SrRuO3 (100) deposited on CaIn2P2 (0001) by ML-r2SCAN+rVV10 (remark: this method failed a lab check) → work of separation 1.93 J m-2
hexagonal BN (0001) deposited on La2Si2O7 (011) by ML-r2SCAN+rVV10 (remark: this method failed a lab check) → work of separation 0.36 J m-2
WSi2 (001) deposited on ZnGeN2 (010) by ML-r2SCAN+rVV10 (remark: this method failed a lab check) → work of separation 2.85 J m-2
NaH (100) deposited on SrS2 (100) by ML-r2SCAN+rVV10 (remark: this method failed a lab check) → work of separation 0.46 J m-2
Sb2Te3 (0001) deposited on InSb (110) by ML-r2SCAN+rVV10 (remark: this method failed a lab check) → work of separation 0.27 J m-2
HfGe2 (010) deposited on tetragonal ZrO2 (001) by ML-r2SCAN+rVV10 (remark: this method failed a lab check) → work of separation 1.93 J m-2
CuTe (001) deposited on RbCl (100) by ML-r2SCAN+rVV10 (remark: this method failed a lab check) → work of separation 0.20 J m-2
Mo3Si (100) deposited on monoclinic HfZrO4 (001) [ferroelectric hafnia (100)] by ML-r2SCAN+rVV10 (remark: this method failed a lab check) → work of separation 2.17 J m-2
Al (100) deposited on As2SO6 (001) by ML-r2SCAN+rVV10 (remark: this method failed a lab check) → work of separation 0.34 J m-2
Na3OCl (110) deposited on CaSnF6 (01-12) by ML-r2SCAN+rVV10 (remark: this method failed a lab check) → work of separation 0.60 J m-2
PdTe (10-10) deposited on RhSi (110) by ML-r2SCAN+rVV10 (remark: this method failed a lab check) → work of separation 1.64 J m-2
AuZn (100) deposited on Si3Ge (110) [diamond structure (100)] by ML-r2SCAN+rVV10 (remark: this method failed a lab check) → work of separation 2.39 J m-2
Cmcm Zr3AlN(010) on P4/mmm CoPt(100) by ML-r2SCAN+rVV10 (remark: this method failed a lab check) → work of separation 5.43 J m-2
P63mc InN(0001)A on C2/c LiTa3O8(110) by ML-r2SCAN+rVV10 (remark: this method failed a lab check) → work of separation 1.70 J m-2
LiAlSi (110) deposited on hexagonal CdSe (11-20) by ML-r2SCAN+rVV10 (remark: this method failed a lab check) → work of separation 1.07 J m-2
ZrGe2 (010) deposited on TaON (11-1) by ML-r2SCAN+rVV10 (remark: this method failed a lab check) → work of separation 2.10 J m-2
SrCl2 (110) deposited on trigonal SiO2 (01-11) by ML-r2SCAN+rVV10 (remark: this method failed a lab check) → work of separation 1.01 J m-2
AlAs (110) deposited on NdS2 (100) by ML-r2SCAN+rVV10 (remark: this method failed a lab check) → work of separation 0.71 J m-2
K2Se3 (110) deposited on ZnTe (100) by ML-r2SCAN+rVV10 (remark: this method failed a lab check) → work of separation 0.40 J m-2
Ca3BN3 (110) deposited on hexagonal MoS2 (0001) by ML-r2SCAN+rVV10 (remark: this method failed a lab check) → work of separation 0.64 J m-2
cubic CdS (110) deposited on Na2S (111) by ML-r2SCAN+rVV10 (remark: this method failed a lab check) → work of separation 0.46 J m-2
KZnF3 (100) deposited on NaBr (100) by ML-r2SCAN+rVV10 (remark: this method failed a lab check) → work of separation 0.71 J m-2
Ni2B (110) deposited on SrAl4O7 (110), lattice match 2 by ML-r2SCAN+rVV10 (remark: this method failed a lab check) → work of separation 2.04 J m-2
P63/mmc La(0001) on F-43m BN(110) by ML-r2SCAN+rVV10 (remark: this method failed a lab check) → work of separation 1.98 J m-2
Na (100) deposited on LiCl (100) by ML-r2SCAN+rVV10 (remark: this method failed a lab check) → work of separation 0.12 J m-2
Mo2B (211) deposited on Sr3P2O8 (0001) by ML-r2SCAN+rVV10 (remark: this method failed a lab check) → work of separation 0.77 J m-2
Tc (0001) deposited on GeS (100) by ML-r2SCAN+rVV10 (remark: this method failed a lab check) → work of separation 2.07 J m-2
ZrMo2 (100) deposited on cubic ZnS (110) by ML-r2SCAN+rVV10 (remark: this method failed a lab check) → work of separation 2.60 J m-2
WS2 (0001) deposited on NiTe2 (0001) by ML-r2SCAN+rVV10 (remark: this method failed a lab check) → work of separation 0.35 J m-2
TaTe2 (20-1) deposited on Pd4Se (100) by ML-r2SCAN+rVV10 (remark: this method failed a lab check) → work of separation 1.72 J m-2
Ta4AlC3 (0001) deposited on K2HgO2 (101), lattice match 4 by ML-r2SCAN+rVV10 (remark: this method failed a lab check) → work of separation 1.92 J m-2
Pm-3m ScPd3(100) on P42/mnm MgF2(100) by ML-r2SCAN+rVV10 (remark: this method failed a lab check) → work of separation 0.74 J m-2